K2NiF6 (potassium nickel fluoride) (Fm-3m) by ML-r²SCAN+U and HSE06 → high-frequency relative permittivity 2.20
FeNbO4 (iron niobium oxide) (C2/m) by ML-HSE06, on the structure from r²SCAN+U → high-frequency relative permittivity 4.69
SrIn2Te2Se2 (Cccm) by ML-HSE06 → high-frequency relative permittivity 6.78
Y2Ru2O7 (yttrium ruthenium oxide) (Fd-3m) by ML-PBEsol+U → high-frequency relative permittivity 7.26
LiMg2InTe2S2 (P-6) by ML-r²SCAN and HSE06 → high-frequency relative permittivity 4.96
MnB2Te4 (P1) by ML-r²SCAN and r²SCAN+rVV10 → high-frequency relative permittivity 10.5
BP4S3Br3 (P21/m) by ML-r²SCAN and r²SCAN+rVV10 → high-frequency relative permittivity 4.25
LiNO2 (Imm2) by ML-HSE06 → high-frequency relative permittivity 2.34
CsBO3 (P-1) by ML-HSE06 → high-frequency relative permittivity 2.36
AgTcO4 (silver technetium oxide) (I41/a) by ML-HSE06 → high-frequency relative permittivity 4.46
AgOCN (P-3) by ML-HSE06 → high-frequency relative permittivity 3.12
NaAl(CO3)(OH)2 (Imma) by ML-r2SCAN → high-frequency relative permittivity 2.35
AgNbO3 (silver niobium oxide) (P21/c) by ML-r2SCAN → high-frequency relative permittivity 5.95
Pa2Mn6TeSe8S2 (C2/m) by ML-r²SCAN and r²SCAN+rVV10 → high-frequency relative permittivity 9.6
MgBa2O3 (Imm2) by ML-r2SCAN → r2SCAN electronic dielectric constant 3.79
Ag2BeGeTe4 (I-42m) by ML-r2SCAN → r2SCAN electronic dielectric constant 11.8
ZnTa2O6 (zinc tantalum oxide) (P-3) by ML-HSE06 → high-frequency relative permittivity 4.48
ZnAlPS (P3m1) by ML-r²SCAN and r²SCAN+rVV10 → high-frequency relative permittivity 6.36
Sr2InO4 (strontium indium oxide) (P21/c) by ML-HSE06 → high-frequency relative permittivity 3.48
Cu2SiO4 (Pnma) by ML-HSE06 → high-frequency relative permittivity 3.53
CsSmCdTe3 (Cmcm) by ML-r²SCAN and r²SCAN+rVV10 → high-frequency relative permittivity 6.17
Na2Y3GdO4N2 (R-3m) by ML-r2SCAN → r2SCAN electronic dielectric constant 4.56
Sn3CrO6 (tin chromium oxide) (C2/c) by ML-HSE06 → high-frequency relative permittivity 4.96
BaAlCH (P3m1) by ML-HSE06 → high-frequency relative permittivity 7.24